Predictions of a model fitted to DFT for materials that may not exist (not calculations)

formula  symmetry  theory  direct absorption onset at α = 10 μm⁻¹ [eV]
RbZrMnBiBr$_{6}$Cl$_{4}$  #2  ML-r²SCAN+rVV10 shifted to the HSE06 gap  4.1
Rb$_{2}$SrCd$_{2}$Se$_{4}$  #15  ML-r²SCAN+rVV10 shifted to the HSE06 gap  3.5
Ba$_{2}$CaGa$_{2}$P$_{4}$  #12  ML-r²SCAN+rVV10 shifted to the HSE06 gap  2.2
Gd$_{5}$O$_{7}$(VO$_{3}$)  #14  ML-r²SCAN shifted to the HSE06 gap  5.0
Na3P11  Pbcn  ML-r²SCAN shifted to the HSE06 gap  3.1
C6H4N4S3  P21  ML-r²SCAN+rVV10 shifted to the HSE06 gap  2.2
BaSiN$_{2}$  #33  ML-r²SCAN shifted to the HSE06 gap  4.6
C$_{11}$H$_{16}$Br$_{2}$N$_{2}$OPd  #5  ML-r²SCAN+rVV10 shifted to the HSE06 gap  4.1
SrTl$_{2}$F$_{8}$  #97  ML-r²SCAN shifted to the HSE06 gap  5.2
K2TlF3  Immm  ML-r²SCAN shifted to the HSE06 gap  5.1
ordered NaBr$_{0.4}$Cl$_{0.6}$  #33  ML-r²SCAN+rVV10 shifted to the HSE06 gap  6.7
Rb$_{2}$ZnCl$_{3}$F  #38  ML-r²SCAN+rVV10 shifted to the HSE06 gap  6.8
Y$_{8}$Zr$_{3}$Se$_{14}$S$_{8}$  #186  ML-r²SCAN+rVV10 shifted to the HSE06 gap  2.8
SrMgF$_{4}$  #14  ML-r²SCAN shifted to the HSE06 gap  10.0
LiBi$_{2}$Cl$_{7}$  #2  ML-r²SCAN+rVV10 shifted to the HSE06 gap  4.6
Zn$_{2}$BiV$_{3}$O$_{8}$  #148  ML-r²SCAN+U shifted to the HSE06 gap  2.7
AmCuSn$_{2}$O$_{8}$  #2  ML-r²SCAN shifted to the HSE06 gap  2.4
Sr$_{4}$TaRu$_{3}$N$_{9}$O$_{33}$  #60  ML-r²SCAN shifted to the HSE06 gap  3.8
SrHo$_{10}$GeS$_{21}$  #42  ML-r²SCAN shifted to the HSE06 gap  3.1
CaSc2(SeO3)4  P-1  ML-r²SCAN shifted to the HSE06 gap  5.9
CsAsSe4  P4/mmm  ML-r²SCAN shifted to the HSE06 gap with spin–orbit coupling  2.4
Rb$_{3}$TaS$_{4}$  #62  ML-r²SCAN+rVV10 shifted to the HSE06 gap  4.0
Ca$_{2}$SrMoO$_{6}$  #5  ML-r²SCAN shifted to the HSE06 gap  4.3
BaLuCuO$_{3}$  #63  ML-r²SCAN shifted to the HSE06 gap  4.5